Estimates, from a fitted model

ML-estimated E_g [eV]
CdK2Te2 | 2.6
Ag0.1Na1.9Ge2Se5 | 2.3
Cd0.18Ga0.82P0.7Se0.3 | 2.2
LaIrSe2O | 0.75
BiMnEuS4 | 1.1
Y0.95SbPdPt0.05 | 0.23
Cs0.7Li0.3SbSe2 | 1.4
Sr1.7Ca0.3AlCN (P2_1/m, no. 11) | 1.3
Si0.41Ti0.59O2 | 3.7
AlAs0.9N0.1 | 1.8
Sc2Si0.4Ge0.6O5 | 5.9
K2HgSe2H4O2 | 2.4
NiBeSc2O5 | 3.3
Te0.18WSe1.82 | 1.5
Ag0.9GaZn0.1S2 | 2.6
AgO2Sb | 2.6
BiEu2TeIO6 | 2.2
Sr2CaW0.95Te0.05O6 | 3.5
La20Mo12Br4O63 | 3.0
NCs3 | 1.0
Pb4Te2.94V0.06 | 0.20
Sb2O2.4Se0.6 | 2.3
Ge0.05Mn0.95Se | 2.8
Sn4TeI4Cl6 | 2.3